# Surrogate-model predictions (not first-principles results)

Calculations on the interchange of one C atom and one Zr atom in Zr9C (P6_322) (charge: 0) with ML-DFT (r2SCAN) yield an antisite pair formation energy (nearby sites) of 6.03 eV. Calculations on Im-3m V(110) deposited on Ibam SiS2(010) with ML-r²SCAN+rVV10 (remark: this method failed a lab check) yield a work of interfacial separation of 2.63 J/m2. Calculations on the point defect V(Ag)⁰ in wurtz-stannite AgCd2GaS4 (Ag-rich growth conditions) with ML-r²SCAN+rVV10 yield a formation energy of 1.40 eV. Calculations on Sb(0001) on Na2O(111) (antifluorite structure) with ML-r²SCAN+rVV10 with HSE06 band edges yield a barrier height Φ_Bn of 2.65 eV. Calculations on the point defect H(i) in ordered InAs0.25P0.75 (P-43m) with an ML model of the study of a defect (r²SCAN+rVV10, against HSE06's band edges) (remark: further charges may be stable) yield a formation energy of the defect with the Fermi level at mid-gap, under growth conditions that favour it of 1.47 eV. Calculations on a dilute Si solute in Sb (R-3m) with ML-r²SCAN+rVV10 yield a heat of solution ΔH_sol from the pure element of 0.69 eV. With ML-DFT (r2SCAN), we obtain for the (11-20) Zr3MoRe5 surface (R-3m) an E_surf of 2.97 J/m2. With ML-r²SCAN+rVV10 with HSE06 band edges, we obtain for monolayer GeSe on AuIn2(111) (remark: this method failed a lab check) a barrier height Φ_Bn of 0.81 eV. With ML-r²SCAN+U, we obtain for MgV2O3 (P-3m1) a G of 117 GPa. With ML-r²SCAN+U, we obtain for Mn3GeO8 (C2/m) a bulk modulus K of 239 GPa. Calculations on the (111) lanthanum nitride surface (Cmcm) (from the bulk band edges) with ML-DFT (r2SCAN) yield an ionization energy of 2.64 eV. With ML-DFT (r2SCAN), we obtain for the interchange of one Ga atom and one Pt atom in Pt2Ga2O7 (C2/m) (charge: 0) an antisite pair formation energy (nearby sites) of 0.92 eV. With ML-r²SCAN+rVV10, we obtain for ordered Na0.5Li0.5InSe2 (I-4) a predicted band gap of 1.97 eV. Calculations on crystalline V3Ag/ZrO2, with 4.5 interfacial O atoms per nm² with ML-DFT (r2SCAN) (remark: a learned potential made the glass; this method failed a lab check) yield an EWF of 3.79 eV. Calculations on In0.4375Al0.125Ga0.4375P/In0.125Al0.875P on GaSb(001) with ML-HSE06+SOC (remark: this method failed a lab check) yield a valence band offset E_v(In0.4375Al0.125Ga0.4375P) − E_v(In0.125Al0.875P) of 0.22 eV. With ML-r²SCAN+rVV10, we obtain for SnYBi2 (R-3m) a bare plasma frequency ω_pl of 5.76 eV. With ML-r²SCAN with HSE06 band edges, we obtain for a HfNi2Si2/H-terminated diamond(111) Schottky contact (remark: this method failed a lab check) a barrier height Φ_Bn of 4.81 eV. Calculations on Fd-3m MgSc2S4(110) grown on Ia-3 La2O3(110) with ML-r²SCAN+rVV10 with HSE06 band edges yield a valence band offset E_v(MgSc2S4) − E_v(La2O3) of 0.49 eV. Calculations on the (110) surface of Mg3Al4ZnPdAu3 (F-43m) with ML-DFT (r2SCAN) yield a work function Φ of 4.21 eV. Calculations on F-43m ZrCoBi(110) on F-43m AlP(110) with ML-r²SCAN+rVV10 with HSE06 band edges yield a valence band offset E_v(ZrCoBi) − E_v(AlP) of 0.95 eV. Calculations on In0.1875Al0.125Ga0.6875As/InGaAs (In content 50%) on InP(001) with ML-HSE06+SOC (remark: this method failed a lab check) yield a conduction band offset E_c(In0.5Ga0.5As) − E_c(In0.1875Al0.125Ga0.6875As) of -0.21 eV. With ML-r²SCAN+U, we obtain for the (410) zirconia surface (Pnma) an ionization energy of 7.12 eV. With ML-r²SCAN+rVV10, we obtain for AgMg(110) on LaAlO3(11−20) (rhombohedral perovskite structure) (remark: this method failed a lab check) a work of separation (WoS) of 1.10 J/m2. With ML-DFT (r2SCAN), we obtain for Ba2Ru5In9 (I4/m) a bare plasma frequency ω_pl of 1.88 eV. With ML-r²SCAN+rVV10, we obtain for glassy In15As47Te38 (at.%) (remark: a learned potential made the glass) a Young's modulus of 25.1 GPa. Calculations on cobalt phosphosulfide (Pmn2_1) (300 K) with ML-DFT (r2SCAN) yield a phonon thermal conductivity of the isotopically pure crystal of 58 W/(m K). With ML-r²SCAN+rVV10, we obtain for CuZn(110) on top of NaCl(110) (remark: this method failed a lab check) a work of separation (WoS) of 0.42 J/m2. Calculations on Fe18Co10Ir3Pt5 (P3) with ML-PBEsol+SOC yield an electron-phonon resistivity at 300 K of 16.5 micro-ohm cm. With ML-r²SCAN+rVV10, we obtain for KNbO2 (R3m) an effective mass of electrons of 1.34 mₑ. With ML-DFT (r2SCAN), we obtain for the (001) surface of MnPdTiSe4 (Cm) an E_surf of 0.31 J/m2. With ML-DFT (r2SCAN), we obtain for FrRbTa2V4O16 (P2_1/c) (300 K) a phonon thermal conductivity of the isotopically pure crystal of 0.94 W/(m K). Calculations on the point defect V(Se)⁰ in Ca27PdC26Se9 (P3m1) (Se-rich growth conditions) with ML-DFT (r2SCAN) yield a formation energy of 4.38 eV.